Learned estimates of DFT results for known or invented materials

crystal  symmetry  case  method  remark  result
YScBe₂InNi₂  No. 5  -  ML-PBEsol + spin-orbit coupling  -  bulk resistivity at room temperature 45 μΩ-cm
BaZnAsCl  No. 129  -  ML-r2SCAN meta-GGA  -  electronic part of the relative permittivity (εel) 6.8
ErAs on AlN(000-1)  -  -  ML-r2SCAN with HSE06 band edges  this method failed a lab check; 4f levels left out  barrier height ΦBn 2.7 eV
ZnAlSbS(112̄0) surface  No. 160  from the bulk band edges  ML-r2SCAN+rVV10  -  ionization energy 4.9 eV
MgB₂C₂  No. 62  -  ML-r2SCAN meta-GGA  -  electronic part of the relative permittivity (εel) 8
LiAl4Cu3O8  R-3m  temperature: 300  ML-r2SCAN meta-GGA  -  κL (avg., isotopically pure, 300 K, r2SCAN-BTE) 35 W/(m·K)
C₆H₁₀O₃N₂·H₂O(100) surface  No. 1  -  ML-r2SCAN+rVV10  -  ionization energy 6.0 eV
fcc Cu(100) on Ga₃Al(111) [Fm3̄m], fit 3  -  -  ML-r2SCAN+rVV10  this method failed a lab check  interface separation energy 2.6 J m⁻²
LaCd₄In₈  No. 216  -  ML-r2SCAN meta-GGA  -  predicted Eg 0.0 eV
MoSSe monolayer (Se side down)/TiC(100)  -  -  ML-r2SCAN+rVV10 with HSE06 band edges  this method failed a lab check  barrier height ΦBn 0.9 eV
α-In₂Se₃ monolayer (octahedral In down)/Rh(110)  -  -  ML-r2SCAN+rVV10  -  unrelaxed work of separation W_sep 2.7 J m⁻²
Er2HfS5  Pnma  Nb on Hf's site  ML-r2SCAN with HSE06 band edges  further charges may be stable; 4f levels left out  (0/-1) acceptor level above the valence band 1.8 eV
Sc₂NbN₃(110) surface  No. 139  -  ML-RPBE  -  H adsorption energy (RPBE) 0.2 eV
Pd₅Cr₄(103) surface  No. 139  -  ML-r2SCAN meta-GGA  -  WF 4.3 eV
Mg₂OsAl₃O₈  No. 166  calculated at 300 K  ML-r2SCAN meta-GGA  -  lattice contribution to thermal conductivity in the isotopically pure limit 22 W/(m·K)
cubic RbBr(100) deposited on orthorhombic RuGa₂(001)  -  -  ML-r2SCAN+rVV10 with HSE06 band edges  -  VBO (RbBr relative to RuGa₂) -3.9 eV
Sc₁₁CuSn₃Pd₃  No. 47  -  ML-r2SCAN meta-GGA  -  formation energy per atom -0.6 eV/atom
ZnSe(001) contacted by ZrGe₂  -  -  ML-r2SCAN meta-GGA  -  interface energy -0.2 J m⁻²
SrYGaO4  Pnma  -  ML-r2SCAN, quasi-harmonic to first order  -  r2SCAN-calculated average linear thermal expansivity at room temperature 7 ppm/K
Ti₃Mn₃Si₁₂P₆W₄  No. 160  -  ML-r2SCAN meta-GGA  -  modulus of rigidity (G) 143 GPa
CuAl₃Sn₂Se₂(112) surface  No. 42  -  ML-r2SCAN meta-GGA  -  surface energy γ 0.5 J m⁻²
Y₃Sn on top of amorphous Al₂O₃  -  -  ML-r2SCAN meta-GGA  a learned potential made the glass; this method failed a lab check  Φm,eff 3.4 eV
amorphous Ta59B15Fe11Y15  -  -  ML-r2SCAN meta-GGA  a learned potential made the glass  mass per unit volume 12.2 g/cc
Zr₄Fe₇Co  No. 164  -  ML-r2SCAN meta-GGA  -  plasma frequency 2.6 eV
cubic SrF₂(111) deposited on cubic CdTe(110)  -  -  ML-r2SCAN+rVV10 with HSE06 band edges  -  VBO (SrF₂ relative to CdTe) -4.5 eV
amorphous 91.9ZrO₂-8.1Al₂O₃ (mol%)  -  -  ML-r2SCAN+rVV10  a learned potential made the glass  mass per unit volume 5.2 g/cc
LiCd2GaS4  I-42m  -  ML-r2SCAN meta-GGA  -  high-frequency dielectric constant ε∞ (r2SCAN) 5.0
LaAlSn  P-6m2  (11-28) surface  ML-r2SCAN meta-GGA  -  WF 3.8 eV
amorphous 33.1Al₂O₃-51SiO₂-11WO₃-4.8Ga₂O₃ (mol%)  -  -  ML-r2SCAN+rVV10  a learned potential made the glass  elastic modulus 86 GPa
amorphous SiO₂/HfO₂ with a mixed-oxide dipole layer (75% Sc, 25% Li)  -  -  ML-r2SCAN meta-GGA  a learned potential made the glass; this method failed a lab check; the HfO2 is largely crystalline  gate threshold voltage shift -0.41 V
RhIn₄(010) surface  No. 58  -  ML-r2SCAN meta-GGA  -  WF 4.1 eV
MoNi₃ on top of amorphous HfO₂  -  -  ML-r2SCAN meta-GGA  a learned potential made the glass  unrelaxed work of separation 2.0 J m⁻²